Estimated by a model fitted to DFT

* polar orthorhombic HfO$_2$ (space group Pca2$_1$), interstitial nitrogen ($\mathrm{N_{i}}$) diffusion, 3- charge state: surrogate r2SCAN migration barrier 1.29 eV
* zinc blende AlAs (space group F-43m), iodine–gallium complex ($\mathrm{I_{As}}$–$\mathrm{Ga_{As}}$): ML-estimated HSE06 binding energy ($\mathrm{Ga_{As}}^{0}$ + $\mathrm{I_{As}}^{2+}$ → ($\mathrm{Ga_{As}}$–$\mathrm{I_{As}}$)$^{2+}$, positive if bound) 0.28 eV
* cubic TeZn (space group F-43m), cadmium–calcium complex ($\mathrm{Cd_{Zn}}$–$\mathrm{Ca_{Zn}}$): estimated HSE06 binding energy ($\mathrm{Ca_{Zn}}^{0}$ + $\mathrm{Cd_{Zn}}^{0}$ → ($\mathrm{Ca_{Zn}}$–$\mathrm{Cd_{Zn}}$)$^{0}$, positive if bound) 0.02 eV
* h-BN (space group P6$_3$/mmc), silicon–rhenium complex ($\mathrm{Si_{B}}$–$\mathrm{Re_{B}}$): estimated HSE06 (remark: shallow levels aren't counted) (2+/+) defect level above the top of the valence band 2.03 eV
* rhombohedral AlLaO$_3$ (space group R-3c), interstitial palladium ($\mathrm{Pd_{i}}$) diffusion, neutral charge state: estimated r2SCAN migration barrier 1.23 eV
* bulk 2H-Se$_2$W (space group P6$_3$/mmc), interstitial scandium ($\mathrm{Sc_{i}}$) diffusion, 3+ charge state: ML-predicted HSE06 migration barrier 1.33 eV
* CuAu-I ordered As$_2$GaIn, potassium–carbon complex ($\mathrm{K_{i}}$–$\mathrm{C_{As}}$), ordered alloy: surrogate HSE06 binding energy ($\mathrm{C_{As}}^{-}$ + $\mathrm{K_{i}}^{+}$ → ($\mathrm{C_{As}}$–$\mathrm{K_{i}}$)$^{0}$, positive if bound) 0.36 eV
* alpha-Al$_2$O$_3$, fluorine–selenium complex ($\mathrm{F_{i}}$–$\mathrm{Se_{O}}$): ML-predicted HSE06 (remark: shallow levels aren't counted) (4+/3+) defect level above the top of the valence band 0.04 eV
* 3C-CSi (space group F-43m), scandium–antimony complex ($\mathrm{Sc_{C}}$–$\mathrm{Sb_{C}}$): ML-estimated HSE06 (remark: shallow levels aren't counted) (2+/+) defect level above the top of the valence band 1.04 eV
* wurtzite OZn, nickel–gallium complex ($\mathrm{Ni_{Zn}}$–$\mathrm{Ga_{Zn}}$): ML-estimated HSE06 binding energy ($\mathrm{Ga_{Zn}}^{+}$ + $\mathrm{Ni_{Zn}}^{0}$ → ($\mathrm{Ga_{Zn}}$–$\mathrm{Ni_{Zn}}$)$^{+}$, positive if bound) -0.06 eV
* zinc blende GaSb, potassium–hydrogen complex ($\mathrm{K_{i}}$–$\mathrm{H_{i}}$): ML-estimated HSE06 binding energy (E$_F$ at the CBM, positive if bound) 0.6 eV
* diamond cubic Si (space group Fd-3m), interstitial Cl next to interstitial Na: ML-estimated HSE06 binding energy ($\mathrm{Cl_{i}}^{0}$ + $\mathrm{Na_{i}}^{+}$ + e⁻ → ($\mathrm{Cl_{i}}$–$\mathrm{Na_{i}}$)$^{0}$, positive if bound) 0.6 eV
* rock salt MgO, fluorine–carbon complex ($\mathrm{F_{O}}$–$\mathrm{C_{Mg}}$): surrogate HSE06 (remark: shallow levels aren't counted) (-/2-) defect level above the top of the valence band 5.98 eV
* diamond (C), scandium–oxygen complex ($\mathrm{Sc_{C}}$–$\mathrm{O_{C}}$): estimated HSE06 binding energy ($\mathrm{O_{C}}^{+}$ + $\mathrm{Sc_{C}}^{-}$ → ($\mathrm{O_{C}}$–$\mathrm{Sc_{C}}$)$^{0}$, positive if bound) 5.06 eV
* zinc-blende InP (space group F-43m), B on In's site next to interstitial N: ML-predicted HSE06 binding energy (neutral defects, positive if bound) 0.73 eV
* beta-N$_4$Si$_3$, phosphorus–hafnium complex ($\mathrm{P_{N}}$–$\mathrm{Hf_{Si}}$): ML-HSE06 binding energy (neutral defects, positive if bound) -0.22 eV